# Properties predicted by machine learning (not simulated directly)

Calculations on W3Ba on amorphous SiO2 with ML-r2SCAN (remark: a learned potential made the glass) yield an unrelaxed interfacial separation energy per unit area of 2.03 J/m2.